non-crystalline C23Hf77 (mass density 1.725 g cm⁻³); ML-r2SCAN+rVV10 (remark: a learned potential made the glass; the potential biases the coordination); average number of nearest neighbors per atom: 8.0
glassy In17Se34Te49; ML-r2SCAN+rVV10 (remark: a learned potential made the glass); average number of nearest neighbors per atom: 2.8
non-crystalline B18Cu11Fe71; ML-r²SCAN (remark: a learned potential made the glass); average number of nearest neighbors per atom: 12.2
amorphous C47Si17B23Mo13 at 2.681 g/cm³; ML-r2SCAN+rVV10 (remark: a learned potential made the glass; the potential biases the coordination); average number of nearest neighbors per atom: 4.2
non-crystalline Ir5Pd32W63; ML-r²SCAN (remark: a learned potential made the glass); average number of nearest neighbors per atom: 12.4
glassy As26In8S66; ML-r2SCAN+rVV10 (remark: a learned potential made the glass); average number of nearest neighbors per atom: 2.6
glassy N13Ni84P3; ML-r²SCAN (remark: a learned potential made the glass); average number of nearest neighbors per atom: 11.3
glassy S12Sb6Te82; ML-r2SCAN+rVV10 (remark: a learned potential made the glass); average number of nearest neighbors per atom: 2.3
glassy Ge15Sb26Te59; ML-r2SCAN+rVV10 (remark: a learned potential made the glass); average number of nearest neighbors per atom: 2.7
amorphous As13Ge87; ML-r2SCAN+rVV10 (remark: a learned potential made the glass); average number of nearest neighbors per atom: 4.1
amorphous Fe66Si21Zn13; ML-r²SCAN (remark: a learned potential made the glass); average number of nearest neighbors per atom: 12.3
amorphous Sb68Si7Te25; ML-r2SCAN+rVV10 (remark: a learned potential made the glass); average number of nearest neighbors per atom: 2.9
non-crystalline B27Co70Si3; ML-r²SCAN (remark: a learned potential made the glass); average number of nearest neighbors per atom: 12.0
glassy B14Co83N3; ML-r²SCAN (remark: a learned potential made the glass); average number of nearest neighbors per atom: 12.1
glassy Ge7In47Te46; ML-r2SCAN+rVV10 (remark: a learned potential made the glass); average number of nearest neighbors per atom: 3.6
amorphous Mg27Ge10Se44Te19; ML-r2SCAN+rVV10 (remark: a learned potential made the glass); average number of nearest neighbors per atom: 3.6
non-crystalline Hf8Ni66P15W11; ML-r²SCAN (remark: a learned potential made the glass); average number of nearest neighbors per atom: 11.9
glassy Ag6Se39Te55; ML-r2SCAN+rVV10 (remark: a learned potential made the glass); average number of nearest neighbors per atom: 2.5
non-crystalline B23Zn36Zr41; ML-r²SCAN (remark: a learned potential made the glass); average number of nearest neighbors per atom: 11.2
amorphous Ti28Ga20S52; ML-r2SCAN+rVV10 (remark: a learned potential made the glass); average number of nearest neighbors per atom: 5.5
glassy Ge9Sb55Si36; ML-r2SCAN+rVV10 (remark: a learned potential made the glass); average number of nearest neighbors per atom: 3.7
amorphous Mg36Zr19Te31Se14; ML-r2SCAN+rVV10 (remark: a learned potential made the glass); average number of nearest neighbors per atom: 6.5
amorphous Zr74B17Ga9; ML-r²SCAN (remark: a learned potential made the glass); average number of nearest neighbors per atom: 11.7
glassy B77Co23; ML-r²SCAN (remark: a learned potential made the glass); average number of nearest neighbors per atom: 9.7
glassy C14O13Si73 (mass density 2.381 g cm⁻³); ML-r2SCAN+rVV10 (remark: a learned potential made the glass; the potential biases the coordination); average number of nearest neighbors per atom: 3.7
non-crystalline Hf42Si22Zr36; ML-r²SCAN (remark: a learned potential made the glass); average number of nearest neighbors per atom: 12.0
glassy H14N12Nb74 (mass density 2.251 g cm⁻³); ML-r2SCAN+rVV10 (remark: a learned potential made the glass; the potential biases the coordination); average number of nearest neighbors per atom: 8.4
non-crystalline Cu69Y31; ML-r²SCAN (remark: a learned potential made the glass); average number of nearest neighbors per atom: 11.6
non-crystalline B15Fe75Mo6Si4; ML-r²SCAN (remark: a learned potential made the glass); average number of nearest neighbors per atom: 12.3
glassy K28Se14Te58; ML-r2SCAN+rVV10 (remark: a learned potential made the glass); average number of nearest neighbors per atom: 3.5
glassy B41N16Nb43 (mass density 2.304 g cm⁻³); ML-r2SCAN+rVV10 (remark: a learned potential made the glass; the potential biases the coordination); average number of nearest neighbors per atom: 6.6
glassy Ge18Si61Te21; ML-r2SCAN+rVV10 (remark: a learned potential made the glass); average number of nearest neighbors per atom: 3.7